We used a machine-learned model to estimate what the named method would give for every value below; these are not calculations or measurements. Some random noise has been added.

At the surrogate DFT (r2SCAN) level, the relaxed separation energy per unit area for the Ru(0001)-on-rhombohedral perovskite-type LaAlO3(10-14) interface carrying 1/2 ML of Al (remark: not checked against measurements) is about 1.5 J/m2.
For W(110)/Si-terminated 312 MAX-type Ti3SiC2(0001) with 4.9 Cl atoms per square nanometre between film and substrate (remark: not checked against measurements), the relaxed adhesion energy (work per area to split the interface, minimized over which surface keeps the impurity) at the surrogate DFT (r2SCAN) level of theory is about 1.4 J/m2.
We report the surrogate r²SCAN+rVV10 relaxed separation work for the RuAl(110)/β-YF3-type YF3(111) junction incorporating 11.8 atoms of C per square nanometre (remark: this method failed a lab check: a work of adhesion's change between two substrates) as 0.5 J/m2.
The surrogate DFT (r2SCAN) number for the relaxed interfacial work of separation of an interface holding an amount of C equivalent to 0.82 ML between Mo(110) and rock salt-type TiN(110) (remark: not checked against measurements) is about 2.9 J/m2.
With exchange and correlation described by surrogate r²SCAN+rVV10, the relaxed work of adhesion for Ag(001) in contact with SiO2(0001) (quartz type) across an interface containing C at a coverage of 1.00 ML (remark: this method failed a lab check: a work of adhesion's change between two substrates) is 0.4 J/m2.
According to surrogate DFT (r2SCAN), the work of separation (relaxed, with the impurity staying on whichever surface gives the lower energy) for the Be(0001)/aluminium diboride-type YB2(10-11) interface with 3.8e14 atoms/cm² of S (remark: not checked against measurements) equals about 0.45 J/m2.
